Estimated by a model fitted to DFT

Formula; Method; Remark; Result
lead selenide (110)/SrAs (101̄0) interface; surrogate r²SCAN+rVV10; -; work of interfacial separation 0.91 J m-2
ditungsten carbide (010)/sodium bifluoride (011̄2) interface; surrogate r²SCAN+rVV10; this method failed a lab check: work of separation; work of interfacial separation 1.02 J m-2
pentatitanium trisilicide (0001)/FeAl₆ (001) interface; surrogate r²SCAN+rVV10; -; work of interfacial separation 3.34 J m-2
Im-3m Ta(111) on R-3c Al2O3(0001); surrogate r²SCAN+rVV10; this method failed a lab check: work of separation; work of interfacial separation 3.43 J m-2
titanium diantimonide (110)/yttrium dihydride (111) interface; surrogate r²SCAN+rVV10; -; work of interfacial separation 1.53 J m-2
tungsten ditelluride (001)/barium cerate (001) interface; surrogate r²SCAN+rVV10; this method failed a lab check: work of separation; work of interfacial separation 0.46 J m-2
Im-3m Nb(111) on P21/c MoO2(10-1); surrogate r²SCAN+rVV10; -; work of interfacial separation 3.36 J m-2
Cmcm ZrSi2(001) on I41/a CaMoO4(001); surrogate r²SCAN+rVV10; this method failed a lab check: work of separation; work of interfacial separation 0.95 J m-2
Pd₃B (110)/ZrRu (110) interface; surrogate r²SCAN+rVV10; -; work of interfacial separation 4.06 J m-2
ruthenium diboride (110)/platinum (110) interface; surrogate r²SCAN+rVV10; -; work of interfacial separation 4.61 J m-2
ruthenium (0001)/ditungsten boride (211) interface; surrogate r²SCAN+rVV10; -; work of interfacial separation 5.71 J m-2
TiRu (110)/diplatinum silicide (100) interface; surrogate r²SCAN+rVV10; -; work of interfacial separation 4.14 J m-2
Fm-3m CoSi2(110) on Fm-3m NaI(110); surrogate r²SCAN+rVV10; this method failed a lab check: work of separation; work of interfacial separation 0.57 J m-2
titanium aluminide (101) coating on zinc fluoride (100) (rutile type); surrogate r²SCAN+rVV10; this method has passed no lab check, and failed one on pairs that react; work of separation (WoS) 2.08 J m-2
zirconium (0001)/Cs₂Se₃ (010) interface; surrogate r²SCAN+rVV10; this method failed a lab check: work of separation; work of interfacial separation 1.99 J m-2
gold (100)/gallium germanium telluride (0001) interface; surrogate r²SCAN+rVV10; this method failed a lab check: work of separation; work of interfacial separation 0.7 J m-2
copper aluminum diselenide (101)/copper gallium sulfide (101) interface; surrogate r²SCAN+rVV10; -; work of interfacial separation 1.7 J m-2
PtSb (101̄0)/lanthanum fluoride selenide (101̄4) interface; surrogate r²SCAN+rVV10; this method failed a lab check: work of separation; work of interfacial separation 0.64 J m-2
P63/mmc Dy(0001) on Fm-3m Yb(100); surrogate r²SCAN+rVV10; -; work of interfacial separation 1.67 J m-2
calcium (111)/RbNdSe₂ (0001) interface; surrogate r²SCAN+rVV10; this method failed a lab check: work of separation; work of interfacial separation 0.22 J m-2
tungsten diselenide (0001)/aluminum phosphide (100) interface; surrogate r²SCAN+rVV10; -; work of interfacial separation 0.36 J m-2
iron (100)/scandium monosulfide (100) interface; surrogate r²SCAN+rVV10; -; work of interfacial separation 2.01 J m-2
barium fluoride (111)/gallium phosphide (111)A interface; surrogate r²SCAN+rVV10; -; work of interfacial separation 0.63 J m-2